Values estimated by a neural network for possibly hypothetical materials (not simulated directly)

- CaCe2N3 (space group P63/mcm), (11-20) surface: ML-DFT-LDA surface energy 1.34 J/m2
- CaHg₁₅Te₈S₈ (001) surface (space group No. 5): ML-DFT (r2SCAN) surface energy 0.16 J/m2